Machine-learning estimates, not calculations

Within estimated HSE06, In_Hf-Si_O in baddeleyite-type HfO2 (remark: shallow levels aren't counted) is found to have a (5+/3+) thermodynamic transition level above the valence band edge of 2.18 eV.

Be_Zr-Co_i in monoclinic ZrO2 (P21/c) was studied in ML-HSE06 (remark: shallow levels aren't counted), where its (3+/+) thermodynamic transition level above the valence band edge equals 0.92 eV.

Within surrogate HSE06, C_O-Y_Sn in α-SnO (P4/nmm) (remark: shallow levels aren't counted) is found to have a (2+/+) thermodynamic transition level above the valence band edge of 0.06 eV.

S on N's site next to Se on N's site in wurtzite AlN (P63mc) was studied in ML-HSE06 (remark: shallow levels aren't counted), where its (2+/+) thermodynamic transition level above the valence band edge equals 4.75 eV.

Al on Si's site next to Nb on Si's site in ZrSiO4 (I41/amd) was studied in ML-predicted HSE06 (remark: shallow levels aren't counted), where its (0/-) thermodynamic transition level above the valence band edge equals 4.93 eV.

Within estimated HSE06, S_F-O_i in alpha-CaF2 (remark: shallow levels aren't counted) is found to have a (-/3-) thermodynamic transition level above the valence band edge of 5.96 eV.

Lu_Ti-V_Ti in rutile TiO2 (P42/mnm) was studied in ML-estimated HSE06 (remark: shallow levels aren't counted), where its (-/5-) thermodynamic transition level above the valence band edge equals 1.16 eV.

Within ML-predicted HSE06, V_Ge-Na_i in Ge (remark: shallow levels aren't counted) is found to have a (2-/3-) thermodynamic transition level above the valence band edge of 0.46 eV.

La_Si-Sr_Si in beta-Si3N4 was studied in ML-HSE06 (remark: shallow levels aren't counted), where its (2-/3-) thermodynamic transition level above the valence band edge equals 2.95 eV.

Within surrogate HSE06, B on Zn's site next to a vacancy of O in wurtzite ZnO (P63mc) (remark: shallow levels aren't counted) is found to have a (3+/+) thermodynamic transition level above the valence band edge of 1.71 eV.

Ge_La-W_La in A-type La2O3 was studied in ML-HSE06 (remark: shallow levels aren't counted), where its (4+/3+) thermodynamic transition level above the valence band edge equals 2.74 eV.

Mg_Y-Sn_Y in cubic Y2O3 was studied in ML-estimated HSE06 (remark: shallow levels aren't counted), where its (0/2-) thermodynamic transition level above the valence band edge equals 4.18 eV.

Within estimated HSE06, Ga_N-Zr_Ga in GaN (remark: shallow levels aren't counted) is found to have a (+/0) thermodynamic transition level above the valence band edge of 1.93 eV.

Cd on Mg's site next to La on Mg's site in MgO (Fm-3m) was studied in ML-HSE06 (remark: shallow levels aren't counted), where its (+/0) thermodynamic transition level above the valence band edge equals 5.89 eV.

Fe_Al-H_i in sapphire (Al2O3) was studied in ML-estimated HSE06 (remark: shallow levels aren't counted), where its (2+/+) thermodynamic transition level above the valence band edge equals 0.7 eV.

Sn_Ga-W_Ga in β-Ga2O3 (C2/m) was studied in ML-predicted HSE06 (remark: shallow levels aren't counted), where its (2+/+) thermodynamic transition level above the valence band edge equals 3.23 eV.